Task: estimate the ML-r²SCAN result for Bi(TeO₃)F (space group P2₁/m, No. 11).
Answer: electron density-of-states effective mass 1.62 mₑ

Q: What does ML-r2SCAN+U give for Mn₂(SeO₄)₃ (space group C2/c, No. 15)?
A: The electron density-of-states effective mass is 5.1 mₑ.